Ru2LaSr3O9 (P63/mmc, hexagonal), (0001) face, from the bulk band edges by ML-hybrid DFT (HSE06) -> E_vac − E_VBM 2.7 eV
Al5TiAm3PoO16 (P21, monoclinic), (001) face by ML-DFT (r2SCAN) -> surface energy σ 1.2 J/m^2
SrLiNaSe3 (P21/m, monoclinic) by ML-r²SCAN+rVV10 -> CBM effective mass 0.4 mₑ
AlRuCoNb (F-43m, cubic), (311) face by ML-DFT (r2SCAN) -> workfunction 4.0 eV
ScAgTe2 (I-42d, tetragonal) by ML-r²SCAN+rVV10 -> predicted E_gap 1.6 eV
amorphous Mo–Ni–Ti–Si alloy (64 at.% Mo, 26 at.% Ni, 6 at.% Ti and 4 at.% Si) by ML-DFT (r2SCAN) (remark: a learned potential made the glass) -> gravimetric density 9.3 g/cm³
Ti9Sc4Zr2Si3 (P63/mmc, hexagonal), neutral v_Sc, Sc-rich by ML-DFT (r2SCAN) -> formation energy 2.3 eV
AgTaO3/LaGa0.5Sc0.5O3 interface on a (001) LaInO3 substrate by an ML model of a dielectric-dependent hybrid + spin-orbit coupling (remark: this method failed a lab check) -> conduction-band edge of LaGa0.5Sc0.5O3 above that of AgTaO3 2.5 eV